{"compound": "tetragonal K₂Hg₈Sb₂Te₃S₃", "space_group": "I4̄2d", "method": "ML-r2SCAN+rVV10", "E_form [eV per atom]": -0.34}
{"compound": "monoclinic HfTaNbCdO₈", "space_group": "C2/c", "method": "ML-DFT (r2SCAN)", "static εr": 31.6}
{"compound": "Sr6Ga2Al", "space_group": "Immm", "system": "(001) surface", "method": "ML-DFT (r2SCAN)", "specific surface energy [J m-2]": 0.49}
{"compound": "orthorhombic Ag₂CdTiS₄", "space_group": "Pmn2₁", "method": "ML-r2SCAN+rVV10", "E_form [eV per atom]": -0.74}
{"compound": "monoclinic Rh₂PdSi₃", "space_group": "P2₁/c", "method": "ML-DFT (r2SCAN)", "G [GPa]": 85}
{"compound": "interface of Al₀.₅₆₂₅Ga₀.₄₃₇₅N with Mg₀.₁₂₅Cd₀.₂₅Zn₀.₆₂₅O, (101̄0) orientation, at the in-plane lattice constant of In₀.₁₂₅Ga₀.₈₇₅N", "method": "ML-HSE06+SOC", "remark": "this method failed a lab check", "conduction band offset (Mg₀.₁₂₅Cd₀.₂₅Zn₀.₆₂₅O relative to Al₀.₅₆₂₅Ga₀.₄₃₇₅N) [eV]": -1.19}
{"compound": "orthorhombic Li₂Hf₆W₅O₂₂", "space_group": "Fdd2", "system": "Ag in an interstitial position", "method": "an ML model of the study of a defect (r2SCAN, against HSE06's band edges, with one trapped carrier's self-interaction removed)", "remark": "further charges may be stable", "energy of formation of the defect with the Fermi energy at the gap centre, in the growth limit that favours it [eV]": 2.59}
{"compound": "La0.5Y0.5Al0.75In0.25O3/Ba0.5Pb0.5Sn0.5Ti0.5O3 on BaSnO3(001)", "method": "an ML model of a dielectric-dependent hybrid+SOC", "remark": "this method failed a lab check", "valence band offset (La₀.₅Y₀.₅Al₀.₇₅In₀.₂₅O₃ relative to Ba₀.₅Pb₀.₅Sn₀.₅Ti₀.₅O₃) [eV]": -0.46}
{"compound": "Sb(0001) on GaPO4(01−12) (berlinite structure)", "method": "ML-r2SCAN+rVV10", "remark": "this method failed a lab check", "work of separation [J m-2]": 0.29}
{"compound": "orthorhombic CuPbRuO₄", "space_group": "Pmn2₁", "method": "ML-DFT (r2SCAN)", "predicted VBM–CBM gap [eV]": 0.06}
{"compound": "monoclinic BiMg₃(CO₃)₄", "space_group": "C2", "method": "ML-DFT (r2SCAN)", "hole effective mass mp* [m0]": 10.0}
{"compound": "Zr-terminated SrZrO₃(101) with a Cd(0001) overlayer", "method": "ML-r2SCAN+rVV10 with HSE06 band edges", "n-type barrier height [eV]": 1.85}
{"compound": "cubic NiSnTe (331) surface", "space_group": "F4̄3m", "method": "ML-DFT (r2SCAN)", "specific surface energy [J m-2]": 0.50}
{"compound": "monolayer TiS3 on ZrSiTe", "method": "ML-r2SCAN+rVV10", "unrelaxed separation energy per unit area [J m-2]": 0.30}
{"compound": "MoTe₂ monolayer with an amorphous Nb₀.₉Si₀.₁O₂.₄₅ overlayer", "method": "ML-r2SCAN with hybrid band edges", "remark": "a learned potential made the glass; this method failed a lab check", "conduction-edge offset (barrier for electrons) [eV]": -0.26}
{"compound": "triclinic Y₇Mn₈SbTe₈O₄₈ (121) surface", "space_group": "P1̄", "system": "from the bulk band edges", "method": "ML-hybrid DFT (HSE06)", "VBM depth below vacuum [eV]": 7.08}
{"compound": "K2ReSnW2O8", "space_group": "Cm", "method": "ML-hybrid DFT (HSE06)", "predicted VBM–CBM gap [eV]": 1.31}
{"compound": "monoclinic Li₁₀In₇I₃₀Br (101) surface", "space_group": "C2", "method": "ML-r2SCAN+rVV10", "specific surface energy [J m-2]": 0.19}
{"compound": "Pd6TeAl", "space_group": "C2/m", "system": "(001) surface", "method": "an ML model of the study of adsorption in HSE06+D4 (starting from r2SCAN's structures)", "ΔE_ads(OH) at the HSE06-D4 level [eV]": 0.47}
{"compound": "SrO(100)/GaP(100) junction", "method": "ML-r2SCAN+rVV10", "remark": "this method failed a lab check", "work of separation [J m-2]": 1.03}
{"compound": "Sn(101)/HfSe₂ monolayer", "method": "ML-r2SCAN+rVV10 with HSE06 band edges", "remark": "this method failed a lab check", "n-type barrier height [eV]": 0.23}
{"compound": "Cr₂AlC(0001) contact on BaAgSb(0001), lattice match 2", "method": "ML-r2SCAN+rVV10 with HSE06 band edges", "remark": "this method failed a lab check", "n-type barrier height [eV]": 0.82}
{"compound": "a-Mg-B-Zr-O (cation ratio Mg:B:Zr = 76:13:11)", "method": "ML-DFT (r2SCAN)", "remark": "a learned potential made the glass", "static k value": 11.1}
{"compound": "triclinic Ca₂Tl₄SiAs₄O₁₆", "space_group": "P1̄", "method": "ML-r2SCAN+rVV10", "effective mass of electrons [m0]": 0.98}
{"compound": "hexagonal Tb₃CoGaS₇", "space_group": "P6₃", "system": "P on the S site", "method": "ML-r2SCAN+rVV10 with HSE06 band edges", "remark": "further charges may be stable; 4f levels left out", "acceptor ionization energy (0/−) [eV]": 0.81}
{"compound": "a-B-Nb-H (35 at.% Nb and 11 at.% H, balance B, ρ = 2.696 g/cm³)", "method": "ML-r2SCAN+rVV10", "remark": "a learned potential made the glass", "modulus of elasticity in tension [GPa]": 357}
{"compound": "rhombohedral LiAtO₃", "space_group": "R3c", "method": "ML-DFT (r2SCAN)", "predicted VBM–CBM gap [eV]": 2.82}
{"compound": "R-3m CaCN2(11-20) on Cmce BaSiN2(010)", "method": "ML-r2SCAN+rVV10 with HSE06 band edges", "valence band offset (CaCN₂ relative to BaSiN₂) [eV]": -1.36}
{"compound": "CaF₂(111)/ZnPtF₆(011̄2) interface", "method": "ML-r2SCAN+rVV10 with HSE06 band edges", "valence band offset (CaF₂ relative to ZnPtF₆) [eV]": -0.64}
{"compound": "amorphous zirconium titanium lanthanum oxide (Zr₀.₇Ti₀.₂₃La₀.₀₇O₁.₉₆₅)", "method": "ML-r2SCAN+rVV10", "remark": "a learned potential made the glass", "modulus of elasticity in tension [GPa]": 132}
{"compound": "trigonal W₄Bi₃As₃Se₈", "space_group": "P3", "method": "ML-HSE06+D3", "predicted VBM–CBM gap [eV]": 0.85}
{"compound": "trigonal Ti₄Pb₂C₂O", "space_group": "P3̄m1", "method": "ML-r2SCAN+rVV10", "average linear thermal expansion coefficient at 300 K [ppm/°C]": 9.8}